Estimated by a model fitted to DFT

We ran estimated r²SCAN+rVV10 on CoAl (110)/monoclinic tungsten trioxide-structured WO3 (010) (remark: this method failed a lab check: a work of adhesion's change between two substrates) and found that its interfacial work of separation is 1 J/m^2. We ran estimated r²SCAN+rVV10 on ZnTe (110) on rhombohedral LaAlO3 (11-20) and found that its interfacial work of separation is 0.7 J/m^2. We ran estimated r²SCAN+rVV10 on PdCoO2 (0001) on WC (10-10) and found that its interfacial work of separation is 5.1 J/m^2. We ran estimated r²SCAN+rVV10 on Zn (0001)/C49-structured HfSi2 (111) (remark: this method has passed no lab check, and failed one on pairs that react) and found that its interfacial work of separation is 1.6 J/m^2.